Summary
Cd0.53Mn0.47Te
ML-estimated thermal conductivity: 1.74 W m⁻¹ K⁻¹
Summary
Cs7.8Rb0.2Ta6O19
ML-estimated thermal conductivity: 0.89 W m⁻¹ K⁻¹
Summary
Na1.8Mo6S1.5N4.5
ML-estimated thermal conductivity: 8.9 W m⁻¹ K⁻¹
Summary
Bi3Al5O12
ML-estimated thermal conductivity: 4.60 W m⁻¹ K⁻¹